Machine-learning estimates, not calculations

film of cubic ZrRu (110) on tetragonal TaRu (110); estimated r2SCAN+rVV10; work of separation: 4.74 J m⁻²
film of cubic CoGa (111) on CdI2-type PdTe2 (0001); estimated r2SCAN+rVV10; work of separation: 2.68 J m⁻²
film of hcp Er (10-11) on body-centered cubic Mo (100); estimated r2SCAN+rVV10; work of separation: 3.71 J m⁻²
film of cubic NiMnSb (110) on polar orthorhombic ZrO2 (110); estimated r2SCAN+rVV10 (remark: this method failed a lab check: work of separation); work of separation: 1.62 J m⁻²
Fd-3m ZrW2(100) on Pnma MoGe2(101); estimated r2SCAN+rVV10; work of separation: 4.61 J m⁻²
film of orthorhombic CrSBr (001) on monoclinic As2Se3 (010); estimated r2SCAN+rVV10; work of separation: 0.2 J m⁻²
film of cubic TiW (111) [bcc (111)] on tetragonal Ca4As2O (101); estimated r2SCAN+rVV10 (remark: this method failed a lab check: work of separation); work of separation: 1.91 J m⁻²
P4/nmm PbBrF(001) on F-43m SiC(110); estimated r2SCAN+rVV10; work of separation: 0.44 J m⁻²
P21/m TaS3(10-2) on P63/mmc Al5C3N(0001); estimated r2SCAN+rVV10 (remark: this method failed a lab check: work of separation); work of separation: 0.37 J m⁻²
film of tetragonal NbP (001) on PbFCl-type LaSF (001); estimated r2SCAN+rVV10 (remark: this method failed a lab check: work of separation); work of separation: 2.23 J m⁻²
Sr (001)/WB (110) (α-MoB structure) interface; estimated r2SCAN+rVV10 (remark: this method has passed no lab check, and failed one on pairs that react); work of separation: 1.94 J m⁻²
I-4 ZnIn2Se4(001) on I4mm Pb2ZrTiO6(110) [perovskite (100)]; estimated r2SCAN+rVV10; work of separation: 1 J m⁻²
film of CrB-type TaB (010) on Fe2P-type Pd2Si (0001); estimated r2SCAN+rVV10; work of separation: 4.68 J m⁻²
Fm-3m Ir(111) on P63/mmc WSe2(0001); estimated r2SCAN+rVV10 (remark: this method failed a lab check: work of separation); work of separation: 1.02 J m⁻²
Fm-3m Ir(110) on Pm-3m FeRh(110); estimated r2SCAN+rVV10; work of separation: 5.23 J m⁻²
film of bcc Cs (111) on cubic AlSb (111)A; estimated r2SCAN+rVV10 (remark: this method failed a lab check: work of separation); work of separation: 0.69 J m⁻²
P63/mmc Re(10-11) on R-3m RbHoS2(10-11); estimated r2SCAN+rVV10 (remark: this method failed a lab check: work of separation); work of separation: 1.48 J m⁻²
film of MAX-phase V2GaC (0001) on hexagonal ZrNi3 (10-10); estimated r2SCAN+rVV10; work of separation: 5.2 J m⁻²
film of CsCl-type TbMg (110) on orthorhombic Cr3C2 (001); estimated r2SCAN+rVV10; work of separation: 3.32 J m⁻²
I4/mmm TaNi2(001) on P42/mnm TiO2(100); estimated r2SCAN+rVV10 (remark: this method failed a lab check: work of separation); work of separation: 1.45 J m⁻²
film of hexagonal YSi2 (10-10) on cubic ZrRh3 (110); estimated r2SCAN+rVV10; work of separation: 4.52 J m⁻²
film of cubic ZnGa2O4 (110) on orthorhombic BaZnF4 (010); estimated r2SCAN+rVV10; work of separation: 0.84 J m⁻²
film of cubic CaSe (100) on monoclinic Bi2O3 (010); estimated r2SCAN+rVV10; work of separation: 0.43 J m⁻²
film of CsCl-type HoRh (110) on tetragonal FePd (101); estimated r2SCAN+rVV10; work of separation: 3.05 J m⁻²
Sr(111) on HfC(001) (rock salt structure); estimated r2SCAN+rVV10 (remark: this method has passed no lab check, and failed one on pairs that react); work of separation: 1.33 J m⁻²
Im-3m Na(100) on Fd-3m ScNi2(100); estimated r2SCAN+rVV10; work of separation: 1.27 J m⁻²
film of face-centered cubic Au (100) on TiO2 (110) (P42/mnm); estimated r2SCAN+rVV10 (remark: this method failed a lab check: work of separation); work of separation: 0.61 J m⁻²
film of body-centered cubic Li (110) on tetragonal Sm2O2Te (103); estimated r2SCAN+rVV10 (remark: this method failed a lab check: work of separation); work of separation: 1.16 J m⁻²
R-3m PdCoO2(0001) on Pm-3m Sc3InN(110); estimated r2SCAN+rVV10; work of separation: 5.09 J m⁻²
film of tetragonal Ta5Si3 (110) on cubic TlBr (110); estimated r2SCAN+rVV10 (remark: this method failed a lab check: work of separation); work of separation: 1.45 J m⁻²
P-6m2 NbN(10-10) on P-3m1 Ba5Ta4O15(0001); estimated r2SCAN+rVV10 (remark: this method failed a lab check: work of separation); work of separation: 0.55 J m⁻²
film of tetragonal Mo2N (001) on tetragonal Ba4Sb2O (001); estimated r2SCAN+rVV10 (remark: this method failed a lab check: work of separation); work of separation: 0.93 J m⁻²